Estimates, from a fitted model

Columns: ML-estimated a-axis lattice constant [Å]; ML-estimated thermal conductivity k [W/(m K)]
KBa3TaO6 (R-3c) | 9.85 1.06
TbZrGa (P4/nmm) | 4.317 6.9
CaFeO₅SrTb (P4mm) | 4.099 3.12
CaZr2ZnO6 (R-3) | 6.053 2.88
BiHo₂N₂ (I4/mmm) | 3.711 12.7
CuLa (Fd3̄m) | 4.409 19.1
CaLiSb (P6₃/mmc) | 4.926 3.05
GaLaSb₂ (I4₁/amd) | 6.95 10.2
TaAlCu2 (Fm-3m) | 5.906 30.9